A fitted model's guesses for real and hypothetical materials (not first-principles results).

With ML-r2SCAN meta-GGA, we obtain for Sr and Y on each other's sites in SrY2Cu2O6 (space group I4/mmm) (charge: 0) an energy cost of swapping two nearby atoms of 1.16 eV. Calculations on Ge and Si on each other's sites in ordered HfGe0.125Si0.875 (space group P-1) (charge: 0) with ML-r2SCAN meta-GGA yield an energy cost of swapping two nearby atoms of 0.01 eV. With ML-r2SCAN meta-GGA, we obtain for Y and Hf on each other's sites in Y9Hf10N20 (space group P-3m1) (charge: 0) an energy cost of swapping two nearby atoms of -0.27 eV. Calculations on Gd and Mo on each other's sites in Gd6MoO12 (space group R-3) (charge: 0) with ML-r2SCAN meta-GGA yield an energy cost of swapping two nearby atoms of 1.41 eV. Calculations on Au and Hf on each other's sites in Hf5AuBi2 (space group Pnma) (charge: 0) with ML-r2SCAN meta-GGA yield an energy cost of swapping two nearby atoms of 1.48 eV. With ML-r2SCAN meta-GGA, we obtain for In and Y on each other's sites in Y3InO6 (space group R-3) (charge: 0) an energy cost of swapping two nearby atoms of 0.55 eV. Calculations on Cu and Ga on each other's sites in Ga5CuSiSe2S8 (space group C2) (charge: 0) with ML-r²SCAN+rVV10 yield an energy cost of swapping two nearby atoms of 0.85 eV. With ML-r2SCAN meta-GGA, we obtain for Zr and Pt on each other's sites in ZrPt5As (space group P4/mmm) (charge: 0) an energy cost of swapping two nearby atoms of 2.73 eV. Calculations on Mg and Ru on each other's sites in Mg2U2Ru5Pt20 (space group Pbam) (charge: 0) with ML-r2SCAN meta-GGA yield an energy cost of swapping two nearby atoms of -0.05 eV. With ML-r2SCAN meta-GGA, we obtain for Pt and Ho on each other's sites in HoPt8 (space group I4/mmm) (charge: 0) an energy cost of swapping two nearby atoms of 1.92 eV. With ML-r2SCAN meta-GGA, we obtain for Ge and Te on each other's sites in TlGe2PTe4 (space group Cmmm) (charge: 0) an energy cost of swapping two nearby atoms of 0.82 eV. With ML-r2SCAN meta-GGA, we obtain for In and Cd on each other's sites in cadmium indium oxide (space group Fd-3m) (charge: 0) an energy cost of swapping two nearby atoms of 0.55 eV. With ML-r2SCAN meta-GGA, we obtain for Ba and Co on each other's sites in BaCo2Ge2 (space group Fddd) (charge: 0) an energy cost of swapping two nearby atoms of 4.59 eV. Calculations on Al and Ga on each other's sites in GaAlP2 (space group P-4m2) (charge: 0) with ML-r²SCAN+rVV10 yield an energy cost of swapping two nearby atoms of -0.02 eV. With ML-r2SCAN meta-GGA, we obtain for Mg and Au on each other's sites in Mg4Au5Ge (space group P4/mmm) (charge: 0) an energy cost of swapping two nearby atoms of 0.60 eV. Calculations on Y and Sc on each other's sites in ScY3S6 (space group P21/m) (charge: 0) with ML-r2SCAN meta-GGA yield an energy cost of swapping two nearby atoms of 0.13 eV. Calculations on Sc and Zr on each other's sites in ScZr (space group Amm2) (charge: 0) with ML-r2SCAN meta-GGA yield an energy cost of swapping two nearby atoms of 0.14 eV. Calculations on Sb and Ba on each other's sites in Ba4Sb2Se (space group I4/mmm) (charge: 0) with ML-r²SCAN+rVV10 yield an energy cost of swapping two nearby atoms of 4.79 eV. With ML-r2SCAN meta-GGA, we obtain for As and Ga on each other's sites in Ga2AsTe (space group R-3m) (charge: 0) an energy cost of swapping two nearby atoms of 1.31 eV. Calculations on Co and Al on each other's sites in Mn2CoAl (space group C2) (charge: 0) with ML-r2SCAN meta-GGA yield an energy cost of swapping two nearby atoms of 0.62 eV. With ML-r²SCAN+rVV10, we obtain for Ca and Sr on each other's sites in Sr2CaAs4 (space group Fdd2) (charge: 0) an energy cost of swapping two nearby atoms of 0.10 eV. Calculations on Ta and In on each other's sites in ScTaIn (space group Cmcm) (charge: 0) with ML-r2SCAN meta-GGA yield an energy cost of swapping two nearby atoms of 1.13 eV. Calculations on Au and Cu on each other's sites in VCu2Au3 (space group P4/mmm) (charge: 0) with ML-r2SCAN meta-GGA yield an energy cost of swapping two nearby atoms of 0.08 eV. With ML-r2SCAN meta-GGA, we obtain for Na and Cu on each other's sites in Rb9Na3Cu28O20 (space group P-4) (charge: 0) an energy cost of swapping two nearby atoms of 0.54 eV. With ML-r²SCAN+U, we obtain for Hf and Zr on each other's sites in HfZr2O6 (space group I41/amd) (charge: 0) an energy cost of swapping two nearby atoms of -0.20 eV. Calculations on As and Cr on each other's sites in CrAs4 (space group C2/c) (charge: 0) with ML-r2SCAN meta-GGA yield an energy cost of swapping two nearby atoms of 2.42 eV. Calculations on Sc and Y on each other's sites in YScSb (space group I4/mmm) (charge: 0) with ML-r²SCAN+rVV10 yield an energy cost of swapping two nearby atoms of 0.50 eV. With ML-r²SCAN+rVV10, we obtain for Cd and Ag on each other's sites in Ag2CdSiTe4 (space group I-42m) (charge: 0) an energy cost of swapping two nearby atoms of 0.12 eV. With ML-r2SCAN meta-GGA, we obtain for Au and In on each other's sites in BrAuIn (space group Pnma) (charge: 0) an energy cost of swapping two nearby atoms of 1.25 eV. Calculations on In and Ga on each other's sites in luzonite-type Ga0.75In0.25As (charge: 0) with ML-r2SCAN meta-GGA yield an energy cost of swapping two nearby atoms of -0.08 eV. Calculations on Mn and N on each other's sites in Mn5N (space group P-3m1) (charge: 0) with ML-r2SCAN meta-GGA yield an energy cost of swapping two nearby atoms of 4.30 eV. Calculations on Sr and Pd on each other's sites in Sr6Pd5 (space group Immm) (charge: 0) with ML-r2SCAN meta-GGA yield an energy cost of swapping two nearby atoms of 2.59 eV.